Surrogate-model predictions

cubic niobium nitride (100) covered by D8m pentavanadium trisilicide (100); estimated r²SCAN+rVV10; W_sep: 3.13 J/m²